At the ML-r²SCAN+rVV10 level, Cl2 Se5 Sn2 in P3̄m1, No. 164 shows an elastic stiffness constant C44 of 7.6 GPa.